Surrogate-model predictions

formula & method & W$_{sep}$ [J m⁻²] \\
\hline
RbTmS$_2$(0001) on InSe(0001) [P6$_3$/mmc] & surrogate r2SCAN+rVV10 & 0.26 \\